Crystal	Space group	Theory	Electron band mass [mₑ]
HCo(CO3)2	R-3	ML-r2SCAN+U	10